# Values estimated by a neural network for real and hypothetical materials

compound & symmetry & system & functional & remark & result \\
\hline
Ir-V-Ni compound Ir2VNi & #123 & - & ML-DFT (r2SCAN) & - & shear modulus 164 GPa \\
non-crystalline Sn27.6In4.8Si1.7O65.9 & - & - & ML-DFT (r2SCAN) & a learned potential made the glass & static dielectric constant 14.4 \\
YScO2S & #12 & - & ML-DFT (r2SCAN) & - & estimated band gap 3.11 eV \\
GaSbS4 & #167 & - & ML-hybrid DFT (HSE06) & - & estimated band gap 0.76 eV \\
stack of two Ta2AgF12 monolayers & - & - & ML-r2SCAN+rVV10 & this method failed a lab check & work of separation 0.259 J/m² \\
ZnCdSe (68.75% Zn)/InGaAs (56.25% In) heterostructure on Ge(110) & - & - & ML-HSE06 + SOC & this method failed a lab check & electron barrier from the first layer into the second -0.22 eV \\
zinc beryllium oxide (ZnBeO2) & #122 & H in an interstitial position & an ML model of the study of a defect (r2SCAN, against HSE06's band edges) & further charges may be stable & defect's formation energy in mid-gap, under the growth that favours it 1.34 eV \\
LiAlGeAs2 & #160 & - & ML-DFT (r2SCAN) & - & formation energy -0.45 eV per atom \\
In(101) on CaSnO3(001) (orthorhombic perovskite structure) & - & - & ML-r2SCAN+rVV10 & this method failed a lab check & work of separation 1.00 J/m² \\
TiRe(110) (Pm-3m)/AlGaAs2(100) (P-4m2) [zincblende (110)] Schottky contact & - & - & ML-r2SCAN+rVV10 with HSE06 band edges & this method failed a lab check & electron barrier 0.63 eV \\
rubidium calcium mercury fluoride (Rb3Ca2HgF9) & #164 & - & ML-DFT (r2SCAN) & - & electronic permittivity by r2SCAN 2.19 \\
rhodium silicide (RhSi) & #194 & diffusion of interstitial Rh, path: the easiest & ML-r2SCAN on a learned potential's paths & - & migration barrier 1.03 eV \\
ZrNi2Si2 on AlGaSb2(001) & - & - & ML-r2SCAN with HSE06 band edges & this method failed a lab check & electron barrier 0.58 eV \\
non-crystalline Si24.2Mg13.6O62.1 & - & - & an ML model of a learned potential & - & density 2.45 g/cm³ \\
CaCu3Sn4PdPt2 & Cmmm & - & ML-DFT (r2SCAN) & - & shear modulus 31.4 GPa \\
Sr7CaN3 & P3m1 & neutral N vacancy, N-rich & ML-DFT (r2SCAN) & - & formation energy 2.06 eV \\
P21/c Mg3P2O8(011) on R3m BaTiO3(11-20), fit 2 & - & - & ML-r2SCAN+rVV10 with HSE06 band edges & - & valence offset (film less substrate) -0.87 eV \\
zirconium copper arsenide (Zr2CuAs3) & #115 & - & ML-DFT (r2SCAN) & - & plasma frequency 4.12 eV \\
Zr-Rh-Pt compound Zr6RhPt & #148 & - & ML-DFT (r2SCAN) & - & bulk modulus 121 GPa \\
Sr3ScFeNiO7 & #166 & - & ML-hybrid DFT (HSE06) & - & electronic permittivity 4.07 \\
DyMn2Si2 & I4/mmm & - & ML-DFT (r2SCAN) & 4f levels left out & estimated band gap 0.00 eV \\
Ba3Be3(TeO6)(PO4)2(10-10) & #150 & from the bulk band edges & ML-DFT (r2SCAN) & - & ionization energy 5.91 eV \\
Hg3Te2Cl2 & #199 & - & ML-r2SCAN and r2SCAN+rVV10 & - & static dielectric constant 19.7 \\
non-crystalline NiWSi (atomic ratio Ni:W:Si = 44:13:43) & - & - & ML-DFT (r2SCAN) & a learned potential made the glass; the modulus is about 15% above a fully relaxed glass's & Young's modulus 167 GPa \\
(P,Yb)O_x-inserted amorphous SiO2/HfO2 (inserted cations: 50% P, 50% Yb) & - & - & ML-DFT (r2SCAN) & a learned potential made the glass; this method failed a lab check; the HfO2 is largely crystalline & threshold shift -0.230 V \\
potassium magnesium aluminum fluoride (KMgAlF6) & #163 & - & ML-r2SCAN+U & - & electron effective mass 0.57 electron masses \\
MnInOSe & #129 & - & ML-hybrid DFT (HSE06) & - & estimated band gap 0.03 eV \\
C9H6Cd2Cl3N7 & #4 & - & ML-r2SCAN+rVV10 & - & hole mass 8.1 m_e \\
Zr-In-Pb compound Zr5InPb2 & #140 & - & ML-DFT (r2SCAN) & - & formation energy -0.39 eV per atom \\
Ga & R-3m & dilute W solute & ML-r2SCAN+rVV10 & - & heat of solution from its element 1.94 eV \\
strontium aluminum titanium oxide (Sr2Al2TiO7) & #113 & - & ML-DFT (r2SCAN) & - & formation energy -3.34 eV per atom \\
non-crystalline Al21.4Ti15.5O63.1 & - & - & ML-r2SCAN with HSE06's shift & a learned potential made the glass; this method failed a lab check & estimated Tauc gap 4.24 eV \\